# A fitted model's guesses for real and hypothetical materials (not first-principles results)

AlF3(11−20) with a K(110) overlayer by ML-r2SCAN+rVV10 (remark: this method failed a lab check) => work of interfacial separation per unit area 0.52 J/m2